Estimates, from a fitted model

For each compound: ML-estimated highest phonon frequency [THz]; ML-estimated bulk modulus [gigapascals]; ML-estimated Debye temperature [kelvin]
NiH4C6N2O2 is 100 19.2 340
NaRb3(IrO3)2 is 20 57 240
KSn2Sb2 is 5.2 30.8 170
NaTe0.01S0.99 is 13 24.8 300
Cu2SeS3 is 13 78 320
HoBa2Ge3 (space group Fddd) is 6.3 45.8 230
SrZr(SiO3)3 (space group P-6c2, hexagonal) is 33 115 550
RbCuTe2 is 5.5 23.9 160
BaGe0.4Sn1.6 is 5.5 34.3 210
Cs2Li4GaCl9 is 12 15.7 190
ZnCrO3 is 21 181 520
LiMnSb is 8.8 35.2 260
V0.23Ti0.77O2 is 25 190 650
Ba2CuCrO6 is 26 73 310
Al2FeSe4 is 12 40.6 250
Co6H12Ir6O24 (space group R-3, rhombohedral) is 58 119 380
CsH3Sr is 28 18.4 220
Tl3PS3 is 14 21.0 120
NdCrTeO6 is 22 145 450
AuAlC2 is 39 130 340
Y0.06Sc0.94H1.92 is 38 85 660
HN12 (space group P6/mmm, hexagonal) is 110 8.1 220
SrSn2Ti2O is 13 82 290
Hf4O is 13 149 260